# Properties predicted by machine learning for real and hypothetical materials (not simulated directly)

rhombohedral CsDyO2 [R-3m], Cs-on-Dy antisite, in the growth that favours it most
functional: ML-r²SCAN with HSE06 band edges
remark: further charges may be stable
formation energy for EF in the middle of the band gap: 1.85 eV

tetragonal Li4Mg3C2N6 [I41/amd]
functional: ML-r2SCAN
estimated electronic band gap: 2.92 eV

a-Fe77Ta23 (at.%)
functional: ML-r2SCAN
remark: a learned potential made the glass
ρ: 10.66 g/cm^3

monoclinic AgS2 [Cc]
functional: ML-r2SCAN
remark: without LO-TO splitting
top zone-centre optical mode: 555 cm⁻¹

monoclinic HfZrO4(001) [ferroelectric hafnia (100)]/MoO3(100)
functional: ML-r²SCAN+rVV10
remark: this method failed a lab check
work of separation W_sep: 0.49 J/m^2

LaScO3/YIn0.25Sc0.75O3 heterojunction, (001) orientation, at the in-plane lattice constant of Ba0.5Pb0.5TiO3
functional: an ML model of a dielectric-dependent hybrid + spin-orbit coupling
remark: this method failed a lab check
CBO (second layer relative to the first layer): 0.40 eV

orthorhombic Cu3P4S3Br3 [Pnma], H interstitial
functional: ML-r²SCAN with HSE06 band edges
remark: further charges may be stable
acceptor level (0/-) above Ev: 1.39 eV

orthorhombic TbGeP3 [Pnma], Tb monovacancy, in the growth that favours it most
functional: ML-r²SCAN with HSE06 band edges
remark: further charges may be stable
formation energy for EF in the middle of the band gap: 2.80 eV

monoclinic Cr2WO8 [Cm]
functional: ML-r²SCAN+U+rVV10
compression modulus: 50.9 GPa

non-crystalline Ge56As35Te9 (at.%)
functional: ML-r²SCAN+D3
remark: a learned potential made the glass
estimated band gap excluding tail states: 1.20 eV

BaMgMoF7 [P21/c]
functional: ML-HSE06
high-frequency dielectric constant: 2.32

tetragonal ScRhPt6 [P4/mmm]
functional: ML-r2SCAN
ΔEf: -0.54 eV per atom

Fm-3m Au(111) on P-3m1 ZrSe2(0001)
functional: ML-r²SCAN+rVV10
remark: this method failed a lab check
work of separation W_sep: 0.68 J/m^2

orthorhombic K2Au3(011) [Immm]
functional: ML-r²SCAN+rVV10
γ_surf: 0.50 J/m^2

amorphous SiO2/HfO2 with a mixed-oxide dipole layer (75% Eu, 25% Cs)
functional: ML-r2SCAN
remark: a learned potential made the glass; this method failed a lab check; the HfO2 is largely crystalline
Vth shift: -0.820 V

FeMg2Al4 [I4/mmm]
functional: ML-r2SCAN
shear modulus: 44.4 GPa

Ta3Hf on amorphous ZrO2 with 2 O/nm² between them
functional: ML-r2SCAN
remark: a learned potential made the glass
unrelaxed W_sep: 3.90 J/m^2

Ti2N on InP(001)
functional: ML-r2SCAN
interfacial energy: 0.42 J/m^2

monoclinic Sr2PdHfO6 [P21/c]
functional: ML-r2SCAN
compression modulus: 173 GPa

non-crystalline HfO2–Al2O3–PbO (50.6 mol% HfO2, 17.6 mol% Al2O3, 31.8 mol% PbO)
functional: ML-r²SCAN with HSE06's shift
remark: a learned potential made the glass; this method failed a lab check
estimated optical band gap Eg from the Tauc plot: 3.81 eV

ScAlN2(010) [wurtzite (10-10)] with a GeSe(100) overlayer
functional: ML-r²SCAN+rVV10 with HSE06 band edges
VBO (film relative to the substrate): 1.52 eV

rhombohedral Sr3Li9PaFe6O3 [R-3]
functional: ML-r2SCAN
ΔEf: -0.62 eV per atom

two-layer Mg2InO3Br slab
functional: ML-r²SCAN+rVV10
remark: this method failed a lab check
ideal work of separation: 0.286 J/m^2

monolayer InSe on TaC(100)
functional: ML-r²SCAN+rVV10
unrelaxed work of adhesion: 0.57 J/m^2